Estimated by a model fitted to DFT

Within ML-estimated HSE06, the nearest-neighbour pair of an empty O lattice site and one Ni atom in place of a host Si atom in orthorhombic Si2N2O is found to have a pair binding energy for a Fermi level at mid-gap of 1.85 eV.
Within estimated HSE06, the Sr_Si substitutional defect and one As atom in place of a host Si atom on neighbouring sites in diamond cubic Si [Fd-3m] is found to have a binding energy for all-neutral constituents of 1.53 eV.
Within surrogate HSE06, Cl substituting for N next to a Sc atom occupying an Al site in wurtzite AlN [P63mc] is found to have a binding energy (positive if they attract) (Cl_N(+1) + Sc_Al(0) → Cl_N–Sc_Al(+1)) of 0.5 eV.
A nearest-neighbor pair of a Ni interstitial and a Se atom occupying a Ge site in germanium was studied in ML-HSE06, where its binding energy of the neutral pair equals 0.12 eV.
Al at a site normally held by C paired with the Sr-on-Si substitution at nearest-neighbour distance in 3C-SiC was studied in ML-predicted HSE06, where its energy gain upon Al_C(0) + Sr_Si(0) → Al_C–Sr_Si(0) equals 2.48 eV.
The Ga_Si-Sn_Si pair in α-quartz SiO2 was studied in ML-estimated HSE06, where its Fermi-level-dependent binding energy at the valence band's top equals 0.17 eV.
The first-neighbour pair formed by a single C atom replacing W and a vacancy on the W sublattice in 2H-WSe2 was studied in estimated HSE06, where its association energy for C_W(-1) + v_W(-2) → C_W–v_W(-3) equals 0.19 eV.
The Lu_Hf-Sn_Hf complex in monoclinic HfO2 [P21/c] was studied in ML-predicted HSE06, where its binding energy of the neutral pair equals 0.15 eV.